Rough figures, taken from calculations and perturbed at random

When Mo migration by the interstitial mechanism in GaN (P63mc) (wurtzite, charge +2, unpaired electrons: 2) is calculated with approximate r2SCAN meta-GGA, the migration barrier (within the (0 0 1) plane) is 1.49 eV.
When Zn migration by the interstitial mechanism in ZrO2 (P21/c) (monoclinic, charge 0) is calculated with approximate HSE06 hybrid DFT, the migration barrier (at least along [0 1 0]) is 3.02 eV.
We ran approximate HSE06 hybrid DFT on H migration by the interstitial mechanism in AlN (P63mc) (wurtzite, charge +1) and found that its migration barrier (within the (0 0 1) plane) is 0.86 eV.
We ran approximate HSE06 hybrid DFT on Au migration by the interstitial mechanism in Al2O3 (R-3c) (corundum, charge +1) and found that its migration barrier (in all three dimensions) is 1.42 eV.
We ran approximate r2SCAN meta-GGA on Ga interstitial migration in cuprite Cu2O (Pn-3m, no. 224) (q=+1) and found that its migration barrier (in all three dimensions) is 0.39 eV.
We ran approximate r2SCAN meta-GGA on diffusion of the N_{C}-V_{C} complex in 3C-SiC (F-43m, no. 216) (q=+2, unpaired electrons: 1) and found that its migration barrier (in all three dimensions) is 4.34 eV.
When diffusion of the Li_{Zn}-V_{Zn} complex in zinc-blende ZnSe (F-43m, no. 216) (q=-3) is calculated with approximate r2SCAN meta-GGA (remark: The guest and the vacancy have formal charges of one sign, so they may repel, and be kept together only by the definition), the migration barrier (in all three dimensions) is 1.22 eV.
We ran approximate r2SCAN meta-GGA on Ni interstitial migration in β-Ga2O3 (C2/m, no. 12) (q=+1, unpaired electrons: 1) and found that its migration barrier (along [0 1 0]) is 0.39 eV.
When Mn interstitial migration in zinc-blende GaP (F-43m, no. 216) (q=0, unpaired electrons: 3) is calculated with approximate r2SCAN meta-GGA, the migration barrier (in all three dimensions) is 0.27 eV.
When diffusion of the Mg_{B}-V_{B} complex in zinc-blende BAs (F-43m, no. 216) (q=-4) is calculated with approximate r2SCAN meta-GGA (remark: The guest and the vacancy have formal charges of one sign, so they may repel, and be kept together only by the definition; The r2SCAN search in 216 sites also met a path whose top is at only about 3.3 eV; The program warned of excitonic_instability at the lowest form or on the highest hop, so an electronic state may not be the lowest; At the highest saddle the closed shell isn't the lowest electronic state; In r2SCAN a state with 2 unpaired electrons is lower at the lowest form or the saddle, and no path was calculated in it), the migration barrier (in all three dimensions) is 4.02 eV.
We ran approximate HSE06 hybrid DFT on Ti interstitial migration in bulk 2H-MoS2 (P63/mmc, no. 194) (q=+2, unpaired electrons: 2) (remark: r2SCAN's barrier changed by -0.16 eV from the smaller supercell to the larger, so it may not be converged in the cell's size) and found that its migration barrier (within the (0 0 1) plane) is 0.62 eV.
We ran approximate HSE06 hybrid DFT on Zr migration by the vacancy mechanism in InP (F-43m) (zinc-blende, on In's site, paired with a vacancy of In, charge -2) and found that its migration barrier (in all three dimensions) is 2.06 eV.
We ran approximate r2SCAN meta-GGA on Sn migration by the vacancy mechanism in Mo (Im-3m) (bcc, on Mo's site, paired with a vacancy of Mo) and found that its migration barrier (in all three dimensions) is 1.17 eV.
When In interstitial migration in diamond-cubic C (Fd-3m, no. 227) (q=+1) is calculated with approximate r2SCAN meta-GGA (remark: In r2SCAN a form with the displaced host atom further from the guest, or the host further rearranged, lies up to 0.6 eV below the lowest compact form; At the highest saddle the closed shell isn't the lowest electronic state; If the spin changes on the way, to 2 unpaired electrons, the barrier in r2SCAN could be as low as 4.68 eV; If the spin changes on the way, to 2 unpaired electrons, the barrier in HSE06 could be as low as 4.81 eV), the migration barrier (in all three dimensions) is 5.08 eV.
When La migration by the interstitial mechanism in HfO2 (Pca21) (polar orthorhombic, charge +3) is calculated with approximate r2SCAN meta-GGA (remark: In r2SCAN a form with the displaced host atom further from the guest, or the host further rearranged, lies up to 0.3 eV below the lowest compact form; The r2SCAN search in 96 sites also met a path whose top is at only about 2.9 eV), the migration barrier (along [0 0 1]) is 2.89 eV.